Estimates, from a fitted model

ML-estimated volume per atom [Å³]
Li4B2O5 (C2/c), 8.9
Li2NaLuMo3O12, 13.9
CsPF6, 16.9
BCo6Ga2, 10.9
TbZnGe, 20
Cu2F5C6As5, 17.3
Ce3TiBi5 (P63/mcm), 29
PbTlAlO4 (Pnma), 15.7